Estimated by a model fitted to DFT

According to estimated r2SCAN+rVV10, Fm-3m Al(111) on Im-3m Ta(111) has a work of separation of 4.3 J m-2.
At the estimated r2SCAN+rVV10 level, tetragonal TiAl3(112) on top of monoclinic MoO2(100) shows a work of separation of 2.4 J m-2.
At the estimated r2SCAN+rVV10 level, R-3m PtCoO2(0001) on R-3m RbLuO2(0001) (remark: this method failed a lab check: work of separation) shows a work of separation of 1.5 J m-2.
According to estimated r2SCAN+rVV10, monoclinic TaAs2(10-1) on top of α-Ti3SiC2(0001) has a work of separation of 3.4 J m-2.
At the estimated r2SCAN+rVV10 level, pyrite-type CuS2(110) on top of cubic Li2Se(110) (remark: this method failed a lab check: work of separation) shows a work of separation of 1 J m-2.
At the estimated r2SCAN+rVV10 level, P-31m Ta2N(10-10) on P-3m1 SrMg2Bi2(0001) (remark: this method failed a lab check: work of separation) shows a work of separation of 2 J m-2.
According to estimated r2SCAN+rVV10, P-31m Ta2N(0001) on C2/m NbSb2(001) has a work of separation of 4.2 J m-2.
According to estimated r2SCAN+rVV10, orthorhombic ScGe(001) on top of orthorhombic Cu3Ge(100) has a work of separation of 2 J m-2.